It is known that CsNaO has an ML-estimated melting point of 842 K.